Machine-learning estimates, not calculations

Compound, Theory, Remark, Result
trigonal IrGe₄ (101̄1)/fcc Ag (110), ML-estimated r²SCAN+rVV10, -, interface separation energy 1.68 J/m^2
hcp Er (0001)/orthorhombic MgTi₂O₅ (001), ML-estimated r²SCAN+rVV10, this method failed a lab check: work of separation, interface separation energy 2.8 J/m^2
mullite-type Bi₂Al₄O₉ (100)/cubic CuBr (110), ML-estimated r²SCAN+rVV10, -, interface separation energy 0.79 J/m^2
orthorhombic PtGe₂ (010)/tetragonal Ca₄Sb₂O (001), ML-estimated r²SCAN+rVV10, this method failed a lab check: work of separation, interface separation energy 0.94 J/m^2
tetragonal Zr₅Te₄ (110)/rhombohedral NaLuS₂ (101̄4), ML-estimated r²SCAN+rVV10, this method failed a lab check: work of separation, interface separation energy 0.82 J/m^2
tetragonal Hf₂Si (211)/cubic KBr (100), ML-estimated r²SCAN+rVV10, this method failed a lab check: work of separation, interface separation energy 0.54 J/m^2
R-3m B13C2(0001) on Pm-3m SmRh(111), ML-estimated r²SCAN+rVV10, -, interface separation energy 3.7 J/m^2
cubic Ca (100)/hexagonal La (0001), ML-estimated r²SCAN+rVV10, -, interface separation energy 1.25 J/m^2
orthorhombic ZrGeTe₄ (010)/rhombohedral BaTiO₃ (112̄0), ML-estimated r²SCAN+rVV10, -, interface separation energy 0.4 J/m^2
P-6m2 MoP(10-10) on I4/mcm V5Si3(110), ML-estimated r²SCAN+rVV10, -, interface separation energy 4.22 J/m^2
tetragonal Zr₅Te₄ (110)/tetragonal CoPt (100), ML-estimated r²SCAN+rVV10, -, interface separation energy 2.51 J/m^2
P42/mnm RuO2(101) on I41/a SrZnF4(101), ML-estimated r²SCAN+rVV10, this method failed a lab check: work of separation, interface separation energy 0.99 J/m^2
Fm-3m BaF2(111) on Fm-3m SrO(100), ML-estimated r²SCAN+rVV10, -, interface separation energy 0.54 J/m^2
orthorhombic MoP₂ (111)/tetragonal TiAl (110), ML-estimated r²SCAN+rVV10, -, interface separation energy 3.21 J/m^2
rutile IrO₂ (101)/bcc W (100), ML-estimated r²SCAN+rVV10, -, interface separation energy 5.34 J/m^2
Al₃Sc (111) in contact with polar orthorhombic hafnia-structured HfO₂ (110), ML-estimated r²SCAN+rVV10, this method failed a lab check: a work of adhesion's change between two substrates, work of interfacial separation per unit area 1.5 J/m^2
monoclinic Co₂Al₉ (101)/tetragonal CoSn₂ (100), ML-estimated r²SCAN+rVV10, -, interface separation energy 2.31 J/m^2
cubic HoTl (111)/hexagonal V₂AlC (0001), ML-estimated r²SCAN+rVV10, -, interface separation energy 3.06 J/m^2
tetragonal MoSi₂ (001)/tetragonal Cu₂CdSiTe₄ (001), ML-estimated r²SCAN+rVV10, this method failed a lab check: work of separation, interface separation energy 1.09 J/m^2
I41/amd Sn(110) on P4/mmm PdHg(110), ML-estimated r²SCAN+rVV10, -, interface separation energy 1.68 J/m^2
rutile IrO₂ (110)/tetragonal BaCu₂O₂ (112), ML-estimated r²SCAN+rVV10, this method failed a lab check: work of separation, interface separation energy 1.86 J/m^2
orthorhombic La₂TiO₅ (100)/fluorite-type HgF₂ (110), ML-estimated r²SCAN+rVV10, -, interface separation energy 2.19 J/m^2
hexagonal Ta₅N₆ (0001)/bcc K (110), ML-estimated r²SCAN+rVV10, -, interface separation energy 1.03 J/m^2
I4/mmm Pa(110) on Pmmn RuB2(001), ML-estimated r²SCAN+rVV10, -, interface separation energy 5.35 J/m^2
tetragonal Nb₄N₅ (001)/orthorhombic Mo₂C (111), ML-estimated r²SCAN+rVV10, -, interface separation energy 3.65 J/m^2
hexagonal Hf₅Si₃ (101̄0)/AlB2-type YbSi₂ (101̄1), ML-estimated r²SCAN+rVV10, -, interface separation energy 2.92 J/m^2
orthorhombic Y₄C₅ (010)/trigonal MgCl₂ (0001), ML-estimated r²SCAN+rVV10, this method failed a lab check: work of separation, interface separation energy 0.44 J/m^2
fcc Au (100)/rhombohedral CdCN₂ (011̄2), ML-estimated r²SCAN+rVV10, this method failed a lab check: work of separation, interface separation energy 0.83 J/m^2
cubic MgAg (111)/cubic SiC₂N₄ (111), ML-estimated r²SCAN+rVV10, this method failed a lab check: work of separation, interface separation energy 1.32 J/m^2
Sr (001) in contact with VSi₂ (0001), ML-estimated r²SCAN+rVV10, "this method has passed no lab check, and failed one on pairs that react", work of interfacial separation per unit area 1.4 J/m^2
orthorhombic Pd₂B (101)/SiC (110) (F4̄3m), ML-estimated r²SCAN+rVV10, this method failed a lab check: work of separation, interface separation energy 2.54 J/m^2
Pm-3n Mo3Ge(110) on Pm-3n V3Sn(110), ML-estimated r²SCAN+rVV10, -, interface separation energy 6.83 J/m^2